Every entry in this file is a machine-learned estimate of what the listed functional would return, not a calculated or measured result. Some random noise has been added.

Entry for a complex of S at a site normally held by O and the Se_O substitutional defect at nearest-neighbour separation in GeO2 (P3121): ML-estimated HSE06 pair stabilization energy (energy saved by combining two neutral defects into a neutral complex) = -0.4 eV.
ML-estimated HSE06 puts the pair binding energy (energy of the isolated neutral defects minus that of the neutral pair) for substitutional Ti on the Si site paired with the N monovacancy at nearest-neighbour distance in orthorhombic Si2N2O at 1.94 eV.
The entry for a pair of adjacent defects in SiGe comprising substitutional Ta on the Ge site and substitutional Co on the Si site (remark: all defects neutral) records the ML-estimated HSE06 defect-defect binding energy as 2.5 eV.
If you need the binding energy for a defect pair in bulk 2H-MoS2 with substitutional Br on the S site next to Br substituting for S (remark: all defects neutral), ML-estimated HSE06 gives about 0.4 eV.
ML-estimated r2SCAN puts the segregation energy (negative when the best interface site is more stable than a site inside the semiconductor) for interstitial Na at the interface of AuCu (relaxed from COD 9004223) on SiGe(110) (remark: an idealized interface) at about -1.4 eV.
As for a single Al atom replacing Si at the junction of Pt7Cu and Si(110) (remark: an idealized interface), the dopant segregation energy (best interface site relative to the semiconductor interior, negative if the interface is preferred) with ML-estimated r2SCAN comes out at -1.23 eV.
Note on the complex formed when interstitial C joins a vacancy decorated with one Al on adjacent substitutional sites in silicon: capture energy (drop in energy on adding one neutral interstitial to the neutral cluster) with ML-estimated HSE06 is 5.64 eV.
For a system consisting of the Ir(001)/scheelite-type LiYF4(112) stack with an amount of Si equivalent to 1/4 ML between the layers (remark: this method failed a lab check: a work of adhesion's change between two substrates), the ML-estimated r2SCAN+rVV10 relaxed interfacial work of separation is 0.55 J/m².
Property: binding energy (cost of moving the two defects far apart, all species neutral); system: the Sc-on-Ge substitution and the Au-on-Ge substitution on neighbouring sites in quartz-type GeO2; ML-estimated HSE06 value: about 1.13 eV.
For Co occupying one Ge site and Pt occupying one Si site on neighbouring sites in SiGe, ordered as zinc blende (the real alloy is random) (remark: all defects neutral), the ML-estimated HSE06 pairwise binding energy is 0.4 eV.
Estimated pair binding strength (energy by which the neutral pair lies below its separate neutral constituents) for the Sb_As substitutional defect immediately neighbouring C at a site normally held by B in BAs (ML-estimated HSE06): about 0.3 eV.
Entry for the Mg(0001)/Ti-ended 211 MAX-type Ti2AlN(0001) boundary decorated with Cl at an areal density of 9.1 nm^-2 (remark: this method has passed no lab check, and failed one on pairs that react): ML-estimated r2SCAN+rVV10 relaxed work of separation (cost per unit area of detaching the film, with the impurity on the more favourable face) = about 0.49 J/m2.
If ML-estimated r2SCAN is used for Sn substituting for Si where PdSn3 meets Si(110) (remark: an idealized interface), the resulting segregation energy is -0.35 eV.
ML-estimated HSE06 predicts the defect-pair binding energy for As at a site normally held by O adjacent to P substituting for O in rock-salt MgO (remark: all defects neutral) to be 1.1 eV.
